Q: What does an ML model of a dielectric-dependent hybrid+SOC give for the La₀.₅Y₀.₅ScO₃/NaSbO₃ heterojunction grown on SrHfO₃(001) (remark: this method failed a lab check)?
A: The conduction band offset (second layer relative to the first layer) is -3.97 eV.

Task: estimate the ML model of a dielectric-dependent hybrid+SOC result for KTaO3/Ba0.5Pb0.5ZrO3 on CaHfO3(001) (remark: this method failed a lab check).
Answer: conduction band offset (second layer relative to the first layer) 0.99 eV

Task: estimate the ML model of a dielectric-dependent hybrid+SOC result for the β-(Al₀.₃₇₅Ga₀.₆₂₅)₂O₃/β-(Al₀.₆₂₅Ga₀.₃₇₅)₂O₃ heterojunction grown on β-Al₁.₂₅In₀.₅Ga₀.₂₅O₃(001) (remark: this method failed a lab check).
Answer: conduction band offset (second layer relative to the first layer) 0.46 eV

Q: What does an ML model of a dielectric-dependent hybrid+SOC give for Y0.5Bi0.5Al0.75Sc0.25O3/NaTaO3 on BaTiO3(001) (remark: this method failed a lab check)?
A: The conduction band offset (second layer relative to the first layer) is -0.76 eV.

Task: estimate the ML model of a dielectric-dependent hybrid+SOC result for the SrTiO₃/SrGeO₃ heterojunction grown on La₀.₅Bi₀.₅ScO₃(001) (remark: this method failed a lab check).
Answer: conduction band offset (second layer relative to the first layer) -1.36 eV

Task: estimate the ML model of a dielectric-dependent hybrid+SOC result for the β-Al₀.₂₅In₀.₅Ga₁.₂₅O₃/β-Ga₂O₃ heterojunction grown on β-Al₁.₂₅In₀.₂₅Ga₀.₅O₃(2̄01) (remark: this method failed a lab check).
Answer: conduction band offset (second layer relative to the first layer) 0.08 eV

Q: What does an ML model of a dielectric-dependent hybrid+SOC give for the β-AlIn₀.₂₅Ga₀.₇₅O₃/β-Al₀.₂₅In₀.₅Ga₁.₂₅O₃ heterojunction grown on β-Al₁.₅Ga₀.₅O₃(010) (remark: this method failed a lab check)?
A: The conduction band offset (second layer relative to the first layer) is -1.01 eV.

Q: What does an ML model of a dielectric-dependent hybrid+SOC give for the β-Al₁.₂₅In₀.₂₅Ga₀.₅O₃/β-Al₁.₅In₀.₂₅Ga₀.₂₅O₃ heterojunction grown on β-AlIn₀.₂₅Ga₀.₇₅O₃(001) (remark: this method failed a lab check)?
A: The conduction band offset (second layer relative to the first layer) is 0.22 eV.